Sc6Os2PdPt3 in P4mm, No. 99 was studied in ML-r²SCAN, where its rms Fermi velocity equals 6.30 ×10⁵ m/s.
Within ML-r²SCAN, H7TiN4 in P4_2/nmc, No. 137 is found to have a net moment of 0.000 μB per atom.
Na2Se2O3 in P2_1/c, No. 14 was studied in ML-r²SCAN, where its zero point energy equals 51.5 meV/atom.
Within ML-r²SCAN+rVV10 with HSE06 band edges, P63mc CdS(10-10) on I41/amd TaBO4(110) is found to have a conduction offset (film less substrate) of -0.46 eV.